Calculated results with some random noise added

At the approximate HSE06 level, Mg on Si's site next to interstitial K in α-quartz SiO2 in P3221 (remark: the host may rearrange around Mg_Si–K_i(+1); Mg_Si–K_i(+1) may not be converged; the host may rearrange around Mg_Si(0)) shows an association energy for Mg_{Si}⁰ + K_{i}⁺¹ → (Mg_{Si}–K_{i})⁺¹ (positive = bound) of 1.99 eV.
According to approximate HSE06, the La_{Al}–La_{Al} complex in alpha-Al2O3 in R-3c, rhombohedral has an acceptor ionization energy (0/−1) of 8.33 eV.
According to approximate r2SCAN, Te migration by the vacancy mechanism in SiC in F-43m (3C, on Si's site, paired with a vacancy of Si, charge +1, unpaired electrons: 1) has an E_m (3D) of 5.71 eV.
According to approximate HSE06, the Mo_{In}–Hf_{In} complex in cubic In2O3 (remark: Hf_In–Mo_In(+4) may not be converged) has an association energy for Hf_{In}⁺¹ + Mo_{In}⁺³ → (Hf_{In}–Mo_{In})⁺⁴ (positive = bound) of -0.76 eV.
At the approximate HSE06 level, the Si_{Ge}–As_{Ge} complex in tetragonal GeO2 shows an association energy for As_{Ge}⁺¹ + Si_{Ge}⁰ → (As_{Ge}–Si_{Ge})⁺¹ (positive = bound) of 0.06 eV.
According to approximate HSE06, a vacancy of Mg next to interstitial H in MgO in Fm-3m has an association energy for E_F at the VBM (positive = bound) of 1.27 eV.
According to approximate HSE06, Pd hopping between interstitial positions in ZnO (neutral charge state) has an E_m (3D) of 0.75 eV.
At the approximate HSE06 level, B on Ga's site next to S on N's site in wurtzite GaN in P63mc shows an association energy for E_F at the VBM (positive = bound) of 0.51 eV.
At the approximate HSE06 level, the Zn_{Al}–Y_{Al} complex in AlN shows an association energy for Y_{Al}⁰ + Zn_{Al}⁻¹ → (Y_{Al}–Zn_{Al})⁻¹ (positive = bound) of 0.22 eV.
At the approximate HSE06 level, the S_{P}–O_{P} complex in GaP (remark: the host may rearrange around O_P–S_P(0)) shows an E(+2/0) - E_VBM of 0.84 eV.
According to approximate HSE06, the V_{Si}–Bi_{Si} complex in Si has an association energy for Bi_{Si}⁺¹ + V_{Si}⁻¹ → (Bi_{Si}–V_{Si})⁰ (positive = bound) of 2.05 eV.
At the approximate HSE06 level, the V_{Si}–B_{Si} complex in zinc-blende SiGe in F-43m, cubic (ordered alloy structure) (remark: B_Si–v_Si(-3) can rearrange into a lower defect; B_Si–v_Si can rearrange into a lower defect; B_Si(-1) can rearrange into a lower defect) shows an association energy for B_{Si}⁻¹ + V_{Si}⁻² → (B_{Si}–V_{Si})⁻³ (positive = bound) of -0.45 eV.